Estimated by a model fitted to DFT

At the ML-r2SCAN+rVV10 level, tungsten carbide (11-20)/SrAg5(0001) shows a work of separation of 2.89 J/m².

At the ML-r2SCAN+rVV10 level, PtCoO2(0001)/zinc hexafluorostannate (01-12) (remark: this method failed a lab check: work of separation) shows a work of separation of 1.65 J/m².

According to ML-r2SCAN+rVV10, pentatantalum trisilicide (110)/dysprosium dihydride (110) has a work of separation of 2.56 J/m².

According to ML-r2SCAN+rVV10, dinickel boride (101)/dicalcium silicate (100) (remark: this method failed a lab check: work of separation) has a work of separation of 1.37 J/m².